{"compound": "IrP3 (110) deposited on LaScO3 (100)", "method": "ML-r²SCAN+rVV10 with HSE06 band edges", "valence band offset (IrP3 relative to LaScO3) [eV]": 3.80}
{"compound": "amorphous germanium-silicon-tellurium-selenium (23 at.% Ge, 24 at.% Si, 25 at.% Te and 28 at.% Se)", "method": "an ML model of a learned potential", "ρ_mass [g cm⁻³]": 4.13}